Approximate values from a learned model for known or invented materials (not simulated directly).

Task: estimate the ML-r2SCAN result for triclinic Al4SiO8 in P-1, no. 2.
Answer: CBM effective mass 0.44 mₑ

Q: What does ML-r²SCAN+rVV10 give for amorphous W52Si48 oxynitride with 62% N (remark: a learned potential made the glass)?
A: The formation energy is -1.43 eV per atom.

Q: What does ML-r²SCAN+rVV10 give for tetragonal La2Ag2O2TeSe in P4mm, no. 99?
A: The shear modulus G is 36.1 GPa.

Q: What does ML-r2SCAN give for triclinic K3Ti6V3O11F14 in P-1, no. 2?
A: The shear modulus G is 39.5 GPa.